# Output of a DFT surrogate for materials that may not exist (not simulated directly)

As$_2$CsCuK$_4$ (P6$_3$/mmc) was studied in ML-r²SCAN+rVV10, where its electron effective mass m* equals 0.250 m0.
CaScAgF6 (P3) was studied in ML-r²SCAN, where its electron effective mass m* equals 0.71 m0.
AuF$_5$Zn (P$\bar{1}$) was studied in ML-r²SCAN, where its electron effective mass m* equals 2.67 m0.
orthorhombic C₂H₆AlCl₃Te (Pbcm, orthorhombic) was studied in ML-r²SCAN+rVV10, where its electron effective mass m* equals 1.05 m0.
Within ML-r²SCAN+U+rVV10, Cl$_8$K$_3$Na$_2$PbTl (R$\bar{3}$m) is found to have an electron effective mass m* of 0.96 m0.
Na2MgMnFe2(PO4)2(OH)2F4 (P-1) was studied in ML-r²SCAN+U, where its electron effective mass m* equals 24.6 m0.
BaI$_6$K$_2$Mg (Cmc2$_1$) was studied in ML-r²SCAN, where its electron effective mass m* equals 0.48 m0.
Ga$_4$GeS$_{11}$Sn$_4$ (P2$_1$) was studied in ML-r²SCAN, where its electron effective mass m* equals 0.71 m0.
Cd(IO3)2 (P21) was studied in ML-r²SCAN+rVV10, where its electron effective mass m* equals 1.64 m0.
Within ML-r²SCAN+rVV10, zinc phosphinate (Zn(H$_2$PO$_2$)$_2$) (P$\bar{1}$) is found to have an electron effective mass m* of 1.84 m0.
zinc pyroarsenate (Zn$_2$As$_2$O$_7$) (C2/m) was studied in ML-r²SCAN+U, where its electron effective mass m* equals 0.33 m0.
Within ML-r²SCAN, Be$_2$O$_{10}$P$_3$Rb (C2/c) is found to have an electron effective mass m* of 0.54 m0.
Within ML-r²SCAN, ordered Cs$_{0.5}$K$_{0.5}$C (Pnma) is found to have an electron effective mass m* of 1.34 m0.
Be$_2$O$_8$Rb$_2$TeW (R3m) was studied in ML-r²SCAN, where its electron effective mass m* equals 2.8 m0.
Ge$_3$H$_6$C$_3$BrClO$_4$ (P$\bar{1}$) was studied in ML-r²SCAN+rVV10, where its electron effective mass m* equals 1.86 m0.
Within ML-r²SCAN, ordered Cs$_{0.2}$Rb$_{0.8}$F (C2/m) is found to have an electron effective mass m* of 0.48 m0.